Source of all values: a machine-learned model estimating the named method's output, not calculations or measurements. Some random noise has been added.

Based on ML-estimated HSE06, the pair binding energy (neutral charge states, negative if unbound) for Mn occupying one Si site as a nearest neighbour of the V_Si defect in SiGe is estimated at about 1.1 eV.
According to ML-estimated HSE06, the binding energy (separated minus paired, all defects neutral) for the La_Ge substitutional defect and interstitial O side by side in SiGe, ordered as zinc blende (the real alloy is random) equals 1.75 eV.
The interstitial-to-cluster binding energy for a single Be2V defect in germanium with interstitial Zn attached (remark: all defects neutral), according to ML-estimated HSE06, is 3.6 eV.
Note on a defect pair in germanium with the Zn_i defect next to substitutional In: defect-pair binding energy (all species neutral, positive for attraction) with ML-estimated HSE06 is 1.0 eV.
[ML-estimated HSE06] The neutral binding energy (referenced to the two isolated neutral defects, positive if pairing is favoured) for a single Pd atom replacing Si as a nearest neighbour of the P-on-Si substitution in silicon is 1.66 eV.
ML-estimated HSE06 predicts the attachment energy (one extra neutral interstitial joining a neutral cluster, positive if bound) for a vacancy decorated with one Mg on adjacent substitutional sites in Ge after capturing a single Au interstitial to be 3.76 eV.
For W substituting for Si and Cd on the Ge sublattice on neighbouring sites in SiGe, ordered as zinc blende (the real alloy is random), the neutral-pair binding energy at the ML-estimated HSE06 level of theory is 0.1 eV.
At the ML-estimated HSE06 level, the overall cluster binding energy (all species neutral, positive when more stable than the fully separated parts) for a monovacancy with one Mg and three Zn substituted in its first shell in silicon is 6.6 eV.
We report the ML-estimated HSE06 total binding energy (neutral cluster relative to all its separate neutral parts, positive if bound) for a vacancy whose nearest neighbours include two B and two Bi in Ge (Fd-3m) as 3.72 eV.
We consider a single Br atom replacing Si and one Mo atom in an interstitial position side by side in Si, for which the ML-estimated HSE06 pairing energy (isolated neutral defects minus neutral pair, positive if bound) is 1.66 eV.
For the vacancy-centred BiBe2V cluster in Ge (Fd-3m), we find the ML-estimated HSE06 total binding energy (neutral cluster relative to all its separate neutral parts, positive if bound) to be 3.25 eV.
